Rough figures, taken from calculations and perturbed at random

baddeleyite (ZrO2), nearest-neighbor pair of a F_i interstitial and Y at a Zr site by approximate HSE06 (remark: Y_Zr–F_i(0) can rearrange into a lower defect; the host may rearrange around Y_Zr–F_i(0); Y_Zr–F_i can rearrange into a lower defect; the host may rearrange around F_i(0); F_i can rearrange into a lower defect) → binding energy for all-neutral constituents 2.65 eV
wurtzite AlN in P63mc, N_i-N_i complex by approximate HSE06 → charge-neutral pair binding energy 1.63 eV
bulk hexagonal BN, Al in place of one B atom next to Si on the B site by approximate HSE06 → complex binding energy for total charge -1 0.69 eV
zinc-blende SiGe, complex of C on the Si site and a Sn_Ge substitution, an ordered alloy by approximate HSE06 (remark: C_Si–Sn_Ge(0) can rearrange into a lower defect; C_Si(0) can rearrange into a lower defect; Sn_Ge(0) can rearrange into a lower defect) → binding energy with the Fermi level at the valence band's top 0.64 eV
alpha-Al2O3, O vacancy by approximate HSE06 → ε(0/-2) above the valence band maximum 8.81 eV
silicon, one Al atom in place of a host Si atom as a nearest neighbour of an extra H atom between lattice sites by approximate HSE06 → binding energy of the complex formed via Al_Si(-1) + H_i(+1) → Al_Si–H_i(0) 1.09 eV
zinc-blende GaAs in F-43m, Zn on the Ga sublattice and N substituting for As on neighbouring sites by approximate HSE06 → equilibrium binding energy at mid-gap 0.4 eV
beta-Ga2O3 in C2/m, first-neighbour pair formed by the Ti_Ga substitutional defect and C at a site normally held by O by approximate HSE06 → binding energy (positive if they attract) (between neutral defects) 0.3 eV
HfZrO4 in Pc, Si_Hf-O_i pair, an ordered alloy by approximate HSE06 → location of ε(0/-2) above the valence band edge 2.46 eV
monoclinic HfO2 in P21/c, La replacing a Hf atom paired with a Si atom occupying a Hf site by approximate HSE06 → binding energy (positive if they attract) (La_Hf(0) + Si_Hf(0) → La_Hf–Si_Hf(0)) 1.05 eV
wurtzite GaN, C on the Ga site paired with substitutional Mn on the Ga sublattice by approximate HSE06 → neutral binding energy 3.11 eV
c-BAs, As vacancy and a vacancy on the B sublattice side by side by approximate HSE06 (remark: v_As–v_B(-1) can rearrange into a lower defect; v_As–v_B can rearrange into a lower defect; v_As(0) can rearrange into a lower defect) → association energy for v_As(0) + v_B(-1) → v_As–v_B(-1) 2.49 eV
α-quartz SiO2, vacancy on the Si sublattice with substitutional Hf on the Si site as its nearest neighbour by approximate HSE06 (remark: a lower state of Hf_Si–v_Si(+1) may be missing; Hf_Si–v_Si can rearrange into a lower defect) → complex binding energy, Hf_Si(0) + v_Si(0) + h⁺ → Hf_Si–v_Si(+1) 3.73 eV
zinc-blende GaP, Cd on Ga's site next to interstitial H by approximate HSE06 → binding energy (positive if they attract) (Cd_Ga(-1) + H_i(+1) → Cd_Ga–H_i(0)) 1.07 eV
bixbyite In2O3, nearest-neighbor pair of N at an O site and substitutional F on the O sublattice by approximate HSE06 → +2/+1 level relative to the VBM 1.52 eV
2H-WSe2, Ta on W's site next to a vacancy of W by approximate HSE06 (remark: Ta_W–v_W(-3) may not be converged) → transition level below conduction band (-2/-3) 0.51 eV